Machine-learning estimates, not calculations

wurtzite beryllium monoxide [P63mc], interstitial Ru (Ru_i) diffusion, +2 charge state
functional: surrogate DFT-r2SCAN
migration barrier: 2.2 eV

HfSiO4 [I41/amd], Mn migration by the interstitial mechanism, zircon-type, charge 0
functional: ML-estimated DFT-HSE06
migration barrier: 0.54 eV

orthorhombic disilicon dinitride oxide [Cmc21], interstitial Ru (Ru_i) diffusion, +3 charge state
functional: ML-DFT-HSE06
migration barrier: 0.97 eV

GeO2 [P42/mnm], Fe migration by the vacancy mechanism, rutile, on Ge's site, paired with a vacancy of Ge, charge 0
functional: estimated DFT-HSE06
migration barrier: 3.21 eV

elemental silicon (Si), Si-vacancy-assisted migration of Si-site Mn, -1 charge state
functional: estimated DFT-HSE06
migration barrier: 1.56 eV

tetragonal zirconium(IV) oxide [P42/nmc], interstitial N (N_i) diffusion, -1 charge state
functional: ML-DFT-r2SCAN
migration barrier: 1.11 eV

diamond-cubic carbon [Fd-3m], interstitial Sb (Sb_i) diffusion, +1 charge state
functional: estimated DFT-r2SCAN
migration barrier: 5.73 eV

Sc2O3 [Ia-3], W migration by the interstitial mechanism, bixbyite, charge +6
functional: surrogate DFT-r2SCAN
migration barrier: 2.49 eV

C54 titanium disilicide [Fddd], Si-vacancy-assisted migration of Si-site Bi
functional: estimated DFT-r2SCAN
migration barrier: 1.53 eV

zinc monoselenide (ZnSe), interstitial Mn (Mn_i) diffusion, +2 charge state
functional: ML-DFT-r2SCAN
migration barrier: 0.61 eV

bixbyite diindium trioxide [Ia-3], In-vacancy-assisted migration of In-site Fe, +2 charge state
functional: estimated DFT-r2SCAN
migration barrier: 2.9 eV

zinc blende ZnS [F-43m], S-vacancy-assisted migration of S-site As, -1 charge state
functional: ML-DFT-r2SCAN
migration barrier: 2.67 eV

polar orthorhombic hafnium(IV) oxide [Pca21], O-vacancy-assisted migration of O-site As, -1 charge state
functional: ML-estimated DFT-r2SCAN
migration barrier: 3.04 eV

MgO [Fm-3m], C migration by the interstitial mechanism, rock-salt, charge +2
functional: ML-DFT-r2SCAN
migration barrier: 2.22 eV

β-gallium sesquioxide [C2/m], O-vacancy-assisted migration of O-site I, +3 charge state
functional: ML-predicted DFT-r2SCAN
migration barrier: 2.45 eV

WC-type tantalum(III) nitride [P-6m2], N-vacancy-assisted migration of N-site Ti
functional: ML-estimated DFT-r2SCAN
migration barrier: 4.69 eV